compound; functional; valence offset (film less substrate) [eV]
trigonal La2O3(0001)/cubic IrP3(100) junction; ML-r²SCAN+rVV10 with HSE06 band edges; -2.84
trigonal PtS2(0001)/trigonal MgCl2(0001) junction; ML-r²SCAN+rVV10 with HSE06 band edges; 3.18
orthorhombic MoO3(100)/trigonal AgScSe2(10-10) junction; ML-r²SCAN+rVV10 with HSE06 band edges; -2.85
P4/nmm PbClF(001) on Fdd2 Ba3P4(010); ML-r²SCAN+rVV10 with HSE06 band edges; -3.48